A fitted model's guesses for materials that may not exist (not simulated directly).

ML-r2SCAN run on Ag2ReInO6 (space group Fmm2, no. 42) finished: hole DOS mass m_dh = 8 mₑ
ML-r²SCAN+rVV10 run on Ba2NpS6 (space group P4_2/nmc, no. 137) finished: hole DOS mass m_dh = 2.8 mₑ
ML-r²SCAN+rVV10 run on Re2PH13 (space group P2_1/m, no. 11) finished: hole DOS mass m_dh = 5 mₑ
ML-r²SCAN+rVV10 run on Sr2GeSbP (space group P21/m) finished: hole DOS mass m_dh = 1.0 mₑ
ML-r²SCAN+rVV10 run on Zn12H21FN2O (space group P-1, no. 2) finished: hole DOS mass m_dh = 3.1 mₑ
ML-r2SCAN run on Ba2Ta2O7 (space group C2/m, no. 12) finished: hole DOS mass m_dh = 5 mₑ
ML-r²SCAN+U+rVV10 run on PtIrBr7 (space group P1, no. 1) finished: hole DOS mass m_dh = 5 mₑ
ML-r²SCAN+rVV10 run on BeAl2Sn2SbAs3 (space group R3m) finished: hole DOS mass m_dh = 0.8 mₑ
ML-r2SCAN run on NaCaLaH6 (space group P-6, no. 174) finished: hole DOS mass m_dh = 3.5 mₑ
ML-r2SCAN run on Rb2UTe2O8 (space group P-1, no. 2) finished: hole DOS mass m_dh = 7 mₑ
ML-r2SCAN run on NiAl4O7 (space group C2/c) finished: hole DOS mass m_dh = 9 mₑ
ML-r²SCAN+U run on CoGa5(BO3)6 (space group P321, no. 150) finished: hole DOS mass m_dh = 8 mₑ
ML-r²SCAN+rVV10 run on Cs2Sn2SbAs (space group P3m1, no. 156) finished: hole DOS mass m_dh = 0.9 mₑ
ML-r2SCAN run on RbYBeBr6 (space group P21/m) finished: hole DOS mass m_dh = 5 mₑ
ML-r²SCAN+U run on PdVF6 (space group P-1, no. 2) finished: hole DOS mass m_dh = 8 mₑ
ML-r²SCAN+U run on CsAgMoF6 (space group Pnma, no. 62) finished: hole DOS mass m_dh = 11 mₑ
ML-r2SCAN run on GaInGeF6 (space group R3, no. 146) finished: hole DOS mass m_dh = 7 mₑ
ML-r2SCAN run on Ba3In3NbTi2O14 (space group P321, no. 150) finished: hole DOS mass m_dh = 8 mₑ
ML-r2SCAN run on KPr(TeO4)2 (space group P-1, no. 2) finished: hole DOS mass m_dh = 8 mₑ
ML-r²SCAN+U+rVV10 run on Fr2NaCeI6 (space group Fm-3m, no. 225) finished: hole DOS mass m_dh = 20 mₑ
ML-r²SCAN+rVV10 run on La2SeS2 (space group Immm, no. 71) finished: hole DOS mass m_dh = 2.5 mₑ
ML-r2SCAN run on MnAs2O6 (space group P6_3/mcm, no. 193) finished: hole DOS mass m_dh = 16 mₑ
ML-r²SCAN+rVV10 run on SiPS4 (space group P-1) finished: hole DOS mass m_dh = 3.8 mₑ
ML-r²SCAN+rVV10 run on Sr2CaAgTe2As2Cl10 (space group P-1, no. 2) finished: hole DOS mass m_dh = 3.8 mₑ
ML-r2SCAN run on KAg2AcF8 (space group I422) finished: hole DOS mass m_dh = 22 mₑ
ML-r²SCAN+rVV10 run on K2SrAs2P2 (space group Fmmm, no. 69) finished: hole DOS mass m_dh = 1.5 mₑ
ML-r²SCAN+U run on Li2AcV4In2PO13 (space group Pc, no. 7) finished: hole DOS mass m_dh = 10 mₑ
ML-r2SCAN run on AgIn(SO4)2 (space group C2/m, no. 12) finished: hole DOS mass m_dh = 11 mₑ
ML-r²SCAN+rVV10 run on HSbO2 (space group Pna21) finished: hole DOS mass m_dh = 2.8 mₑ
ML-r2SCAN run on Yb4Si3O9F6 (space group Cmcm) finished: hole DOS mass m_dh = 10 mₑ
ML-r2SCAN run on LaGaF6 (space group Amm2, no. 38) finished: hole DOS mass m_dh = 6 mₑ
ML-r²SCAN+rVV10 run on MgAtBr (space group P3m1) finished: hole DOS mass m_dh = 3.0 mₑ